Machine-learning estimates, not calculations

| Crystal | Functional | Remark | Interfacial work of separation [J/m²] |
|---|---|---|---|
| SnNb₂O₆(100) (C2/c) deposited on K₂Se(111) (Fm3̄m) | ML-estimated r²SCAN+rVV10 | - | 0.81 |
| TaN(112̄0) (P6̄m2) deposited on NiAl(110) (Pm3̄m) | ML-estimated r²SCAN+rVV10 | - | 3.13 |
| Sr(111)/MoSi₂(101) interface | ML-estimated r²SCAN+rVV10 | this method has passed no lab check, and failed one on pairs that react | 2.12 |
| BaAl₂O₄(0001) (P6₃22) deposited on InS(010) (Pnnm) | ML-estimated r²SCAN+rVV10 | - | 1.1 |
| Pnma LaGaO3(110) on F-43m ZnS(110) | ML-estimated r²SCAN+rVV10 | - | 0.8 |
| Cmce LaOS(201) on P4/nmm LiOH(001) | ML-estimated r²SCAN+rVV10 | - | 0.42 |
| I-4 Cu2ZnGeTe4(001) on Fm-3m NaBr(100) | ML-estimated r²SCAN+rVV10 | - | 0.33 |
| PrPt₂(100) (Fd3̄m) deposited on ZnSe(110) (F4̄3m) | ML-estimated r²SCAN+rVV10 | this method failed a lab check: work of separation | 1.61 |
| BaS₃(001) (P4̄2₁m) deposited on Sc₂Te₃(001) (Fddd) | ML-estimated r²SCAN+rVV10 | - | 0.49 |
| Sn(110) (I4₁/amd) deposited on PtGe(101) (Pnma) | ML-estimated r²SCAN+rVV10 | - | 1.91 |
| GaSe(0001) (P6̄m2) deposited on PbSe(111) (Fm3̄m) | ML-estimated r²SCAN+rVV10 | - | 0.2 |
| P63/mmc Ho(0001) on F-43m SiC(111)A | ML-estimated r²SCAN+rVV10 | this method failed a lab check: work of separation | 4.46 |
| Fm-3m RbBr(100) on Pbcn MgNb2O6(010) | ML-estimated r²SCAN+rVV10 | - | 0.62 |
| LaMg₂(100) (Fd3̄m) deposited on NbO(100) (Pm3̄m) | ML-estimated r²SCAN+rVV10 | - | 2.38 |
| Ta(110)/CoO-ended PtCoO₂(011̄1) interface | ML-estimated r²SCAN+rVV10 | this method has passed no lab check, and failed one on pairs that react | 4.28 |
| Im-3m Li(100) on Pm-3m TbZn(100) | ML-estimated r²SCAN+rVV10 | - | 1.77 |